# A fitted model's guesses for possibly hypothetical materials

ML-DFT-r2SCAN predicts that Zn$_{3}$FeSr (space group No. 87) (remark: probably metallic, and in good metals electrons carry most of the heat) has a theoretical minimum κ$_{L}$ of 0.56 W/(m·K).
ML-r²SCAN+rVV10 predicts that Sr(111) on Nb2O5(110) (B-type pentoxide structure) (remark: this method failed a lab check) has a work of adhesion (capped at twice the metal surface energy) of 0.9 J m-2.
ML-DFT-r2SCAN gives LiIr2H6 (space group Fm-3m) a mean atomic volume of 8.0 Å^3/atom.
ML-r²SCAN+rVV10 gives TiBa$_{6}$Ge$_{2}$Te$_{12}$ (space group No. 11) an elastic constant C$_{44}$ of 16 GPa.
ML-DFT-r2SCAN gives NbCu$_{2}$O$_{4}$F (space group No. 28) an electron DOS effective mass of 6 m₀.
ML-DFT-r2SCAN gives ZnCo$_{4}$Ta (space group No. 59) a theoretical density of 11 g/cm^3.
ML-DFT-r2SCAN predicts that Au$_{5}$La$_{7}$ (space group No. 12) has a formation energy E$_{f}$ calculated with spin–orbit coupling (SOC) of -0.7 eV atom⁻¹.
ML-r²SCAN+rVV10 predicts that CuRb$_{2}$As (space group No. 1) has a ⟨ω$_{ph}$⟩ of 100 1/cm.